Estimated by a model fitted to DFT

Pm3̄m NdB₆(111) on a Pm3̄m SmRh(111) substrate by estimated r2SCAN+rVV10 -> work of separation W_sep 2.72 J m⁻²